Surrogate-model predictions

| Crystal | Method | Remark | Work of separation [J/m2] |
|---|---|---|---|
| Ti₅Se₄(100) [I4/m] on Si₃N₄(101̄0) [P6₃/m] | estimated r2SCAN+rVV10 | this method failed a lab check: work of separation | 1.02 |
| VFeSb(100) [F4̄3m] on NdS₂(100) [P2₁/c] | estimated r2SCAN+rVV10 | - | 2 |
| Fe₄N(100) [Pm3̄m] on TbTe(100) [Fm3̄m] | estimated r2SCAN+rVV10 | - | 2.14 |
| Fm-3m Ag(111) on I4/mcm Ta2Si(112) | estimated r2SCAN+rVV10 | - | 2.65 |
| Fm-3m GdSb(100) on Fm-3m NaH(100) | estimated r2SCAN+rVV10 | this method failed a lab check: work of separation | 0.64 |
| Cu(100) [Fm3̄m] on Li(110) [Im3̄m] | estimated r2SCAN+rVV10 | - | 2.04 |
| Y(0001) on TaN-ended TaN(10−11) (tungsten carbide structure) | estimated r2SCAN+rVV10 | this method has passed no lab check, and failed one on pairs that react | 3.62 |
| Au(111) [Fm3̄m] on Ti₅Si₃(101̄1) [P6₃/mcm] | estimated r2SCAN+rVV10 | - | 3.31 |
| Tm(101̄0) [P6₃/mmc] on LaOF(101) [P4/nmm] | estimated r2SCAN+rVV10 | this method failed a lab check: work of separation | 1.61 |
| Pd(111)–B-type pentoxide-type Ta₂O₅(111) interface | estimated r2SCAN+rVV10 | this method failed a lab check: a work of adhesion's change between two substrates | 1.08 |
| Mg(0001)–olivine-type BeAl₂O₄(100) interface | estimated r2SCAN+rVV10 | this method failed a lab check: a work of adhesion's change between two substrates | 1.65 |
| Fm-3m CaO(100) on P212121 Rb2S5(001) | estimated r2SCAN+rVV10 | - | 0.39 |
| LaPt₂(111) [Fd3̄m] on CoAl(100) [Pm3̄m] | estimated r2SCAN+rVV10 | - | 4.13 |
| Cu₃TaS₄(100) [P4̄3m] on Gd₃NbO₇(010) [Cmcm] | estimated r2SCAN+rVV10 | - | 0.94 |
| Ni(111)–WC-terminated ζ-Fe2N-type W₂C(110) interface | estimated r2SCAN+rVV10 | this method has passed no lab check, and failed one on pairs that react | 4.15 |
| Ta₃B₂(100) [P4/mbm] on Sc₃InN(110) [Pm3̄m] | estimated r2SCAN+rVV10 | - | 3.35 |
| MnPd(101) [P4/mmm] on LaNi₂(100) [Fd3̄m] | estimated r2SCAN+rVV10 | - | 2.98 |
| I41/amd Zr9S2(101) on Cmcm YSi(010) | estimated r2SCAN+rVV10 | - | 2.19 |
| MgCu₂(110) [Fd3̄m] on CsPbBr₃(110) [Pm3̄m] | estimated r2SCAN+rVV10 | this method failed a lab check: work of separation | 0.8 |
| NbSe₃(001) [P2₁/m] on V₂AlC(0001) [P6₃/mmc] | estimated r2SCAN+rVV10 | - | 3.37 |
| ScPt₃(100) [Pm3̄m] on Ba₂Nb₅O₉(001) [P4/mmm] | estimated r2SCAN+rVV10 | - | 2.33 |
| TiO(201) [C2/m] on Fe(110) [Im3̄m] | estimated r2SCAN+rVV10 | - | 3.45 |
| R-3c InF3(10-14) on P63/mmc GaSe(0001) | estimated r2SCAN+rVV10 | - | 0.35 |
| Fm-3m Ag(110) on F-43m BeSe(110) | estimated r2SCAN+rVV10 | this method failed a lab check: work of separation | 0.68 |
| Cmcm CaSO4(100) on Fd-3m Ge(111) | estimated r2SCAN+rVV10 | - | 0.38 |
| Dy(101̄1) [P6₃/mmc] on PrHg(110) [Pm3̄m] | estimated r2SCAN+rVV10 | - | 1.95 |
| TiB(101) [Pnma] on RhTe(101̄0) [P6₃/mmc] | estimated r2SCAN+rVV10 | - | 3.61 |
| TiGa₃(112) [I4/mmm] on FeNi₃(110) [Pm3̄m] | estimated r2SCAN+rVV10 | - | 4.24 |
| NbN(101̄1) [P6̄m2] on B₁₃C₂(0001) [R3̄m] | estimated r2SCAN+rVV10 | - | 3.88 |
| BAsO₄(100) [I4̄] on SnTe(100) [Fm3̄m] | estimated r2SCAN+rVV10 | - | 0.39 |
| CuAlO₂(011̄2) [R3̄m] on RbErS₂(0001) [R3̄m] | estimated r2SCAN+rVV10 | - | 0.26 |
| Ru(0001) [P6₃/mmc] on NbN(101̄1) [P6̄m2] | estimated r2SCAN+rVV10 | - | 4.41 |